Surrogate-model predictions

When vanadium migration by the interstitial mechanism in SnO2 (space group P42/mnm) (rutile, charge +5) is calculated with surrogate r²SCAN, the migration barrier is 0.65 eV.
When Au atom at an interstitial site with charge -1 in AlAs (space group F-43m) (zinc-blende) is calculated with ML-r2SCAN, the migration energy is 0.69 eV.
When W_int, q = +2 in bixbyite Sc2O3 is calculated with ML-r2SCAN, the migration energy is 2.33 eV.
When the -2 state of Si interstitial in Al2O3 (space group R-3c) (corundum) is calculated with surrogate r2SCAN, the migration enthalpy is 2.1 eV.